Properties predicted by machine learning for possibly hypothetical materials (not simulated directly)

Br2 Ca1 Ge1 N4 (#121), V(Br) by ML-hybrid DFT (HSE06) (remark: further charges may be stable) -> transition level above valence band (+1/0) 2.58 eV
CsK2Sb (Fm-3m), W on Sb's site by ML-DD-RSH-CAM (remark: further charges may be stable) -> transition level above valence band (+1/0) 1.31 eV